ML estimates (not first-principles results)

We ran ML-DFT-r2SCAN on Sc12TlPbGe4C6 [I-4m2, #119] and found that its shear modulus is 68 GPa.
When SrLaAl6Si2 [P1, #1] is calculated with ML-DFT-PBEsol, the formation energy is -0.31 eV per atom.